Na$_2$TiOS$_2$ in P2$_1$/c, No. 14, temperature: 300 by ML-r²SCAN → mean lattice thermal conductivity with one isotope of each element at 300 K by the Boltzmann equation in r2SCAN 1.90 W/(m K)
SrGa$_2$I$_8$(100) in C2/m, No. 12, from the bulk band edges by ML-HSE → ionization potential 6.98 eV